Learned estimates of DFT results for real and hypothetical materials (not simulated directly).

With ML-r²SCAN, we obtain for a neutral vacancy on the oxygen sublattice in schafarzikite-type ZnSb₂O₄ (under oxygen-rich conditions) a ΔE_f of 3.80 eV.
Calculations on Sb₂Si₃S₆ [I4̄3m] with ML-r2SCAN+rVV10 yield a hole effective mass m_p* of 2.04 m0.
Calculations on Ti₇Cu₂SeO₁₀ [P4/n] with ML-r2SCAN+rVV10 yield a ΔE_f of -2.69 eV/atom.
With ML-r²SCAN, we obtain for a neutral vacancy on the nitrogen sublattice in Mg₃GaN₃ [P6₃/m] (under nitrogen-rich conditions) a ΔE_f of 2.46 eV.
With ML-r²SCAN, we obtain for the (10-10) surface of Ni3B6C2N [P-6m2] a r²SCAN adsorption energy of CO of -1.74 eV.
With ML-r2SCAN+rVV10, we obtain for monolayer GaSe on PtTe2 a W_ad (unrelaxed) of 0.24 J/m².
With ML-r²SCAN, we obtain for amorphous H₄Hf₉₆ (2.312 g/cc) (remark: a learned potential made the glass) an ε_s of 16.5.
Calculations on HClO₄ [Cmcm] with ML-r²SCAN yield a static dielectric constant ε_0 of 4.83.
Calculations on Au₂SbTe₂ [P1̄] with ML-r2SCAN+rVV10 yield a ΔE_f of -0.03 eV/atom.
With ML-r2SCAN+rVV10, we obtain for amorphous Hf₀.₆₁Al₀.₃₂La₀.₀₇O₁.₈₀₅ (remark: a learned potential made the glass) an elastic modulus of 144 GPa.
With ML-r2SCAN+rVV10, we obtain for amorphous Nb₁₃Te₈₇ (remark: a learned potential made the glass) an elastic modulus of 21.1 GPa.
Calculations on amorphous Si₀.₆₆Sc₀.₂₈Y₀.₀₆OxNy (N/(N+O) = 0.17) with ML-r²SCAN (remark: a learned potential made the glass) yield a ΔE_form of -2.81 eV/atom.
With ML-r²SCAN, we obtain for BaAl in contact with a-ZrO₂ (remark: a learned potential made the glass) a W_sep (unrelaxed) of 2.38 J/m².
Calculations on Sr₆LiIr₃S₁₃ [P3̄m1] with ML-r2SCAN+rVV10 yield an incompressibility of 59 GPa.
Calculations on K₂CaB₃F₁₃ [P6₃/m] with ML-r²SCAN (remark: without LO-TO splitting) yield a highest optical phonon frequency at Γ of 1151 cm^-1.
Calculations on ZrSiO₄ (100) on BaWO₄ (101) with ML-r2SCAN+rVV10 with HSE06 band edges yield an E_v(ZrSiO₄) - E_v(BaWO₄) of -0.04 eV.
Calculations on Ga3BiCO8 [Pnma] with ML-r²SCAN yield a ΔE_f of -1.75 eV/atom.
With ML-HSE06, we obtain for Sr₅Ge₂N₆ [P4₃] an estimated energy gap of 2.67 eV.
Calculations on amorphous Si₀.₅₆Ti₀.₂₂Sr₀.₂₂O₁.₇₈ with ML-r2SCAN+rVV10 (remark: a learned potential made the glass) yield a mass per unit volume of 3.15 g/cc.
Calculations on Al0.625Ga0.375P0.375Sb0.625/InP on AlSb(001) with ML-HSE06+SOC (remark: this method failed a lab check) yield an E_v(Al₀.₆₂₅Ga₀.₃₇₅P₀.₃₇₅Sb₀.₆₂₅) - E_v(InP) of 0.44 eV.
With ML-r²SCAN, we obtain for a neutral vacancy on the palladium sublattice in SrPdGa₃ [Cmcm] (under palladium-rich conditions) a ΔE_f of 2.13 eV.
With ML-HSE06, we obtain for Sn₃VMo₃SbO₁₆ [P2₁] an estimated energy gap of 2.71 eV.
Calculations on a vacancy on the lead sublattice in PbAl₂S₄ [I422] (Δμ at the growth limit of lowest defect ΔH_f) with ML-r2SCAN+rVV10 with HSE06 band edges (remark: further charges may be stable) yield a defect formation energy E^f for a mid-gap Fermi level of 0.25 eV.
With ML-r²SCAN, we obtain for a neutral vacancy on the calcium sublattice in CaZr₄Rh₅ [P4/mmm] (under calcium-rich conditions) a ΔE_f of 2.04 eV.